Compound, Method, Remark, Electron barrier [eV]
PtBi2 on α-Ga2O3(0001), ML-r2SCAN with HSE06 band edges, this method failed a lab check, 1.6
interface between Ti2AlN and ZnO(0001), ML-r2SCAN with HSE06 band edges, this method failed a lab check, -0.6
interface between VRh and Ga2AsP(001), ML-r2SCAN with HSE06 band edges, this method failed a lab check, 1.0
"interface between Hf2Ni and Si(111), with Pt segregated at the interface", ML-r2SCAN with HSE06 band edges, this method failed a lab check, 0.5
interface between Ti2Pd and Si(110), ML-r2SCAN with HSE06 band edges, this method failed a lab check, 0.3
HfNi2Ga on GaN(0001), ML-r2SCAN with HSE06 band edges, this method failed a lab check, 0.6
RhGe on InP(110), ML-r2SCAN with HSE06 band edges, this method failed a lab check, 0.3
interface between VRh3 and ZnSe(001), ML-r2SCAN with HSE06 band edges, this method failed a lab check, 1.3
interface between PtBi and Si(110), ML-r2SCAN with HSE06 band edges, this method failed a lab check, 0.7
interface between RhTe and InGaAs2(110), ML-r2SCAN with HSE06 band edges, this method failed a lab check, 0.0
interface between NiZn and 3C-SiC(100), ML-r2SCAN with HSE06 band edges, this method failed a lab check, 0.6
interface between Hf3Si2 and SiGe(100), ML-r2SCAN with HSE06 band edges, this method failed a lab check, 0.5
BePd on ZnO(10-10), ML-r2SCAN with HSE06 band edges, this method failed a lab check, -0.1
PdCu on N-terminated diamond(110), ML-r2SCAN with HSE06 band edges, this method failed a lab check, 2.4
"interface between MgY and Si(111), with Pt segregated at the interface", ML-r2SCAN with HSE06 band edges, this method failed a lab check, 0.3
IrSn2 on SiGe(110), ML-r2SCAN with HSE06 band edges, this method failed a lab check, 0.8